Rough figures, taken from calculations and perturbed at random

We ran approximate HSE06 on Au on Si's site next to interstitial Na in diamond cubic Si in Fd-3m and found that its ε(0/+) − Ev is -0.15 eV.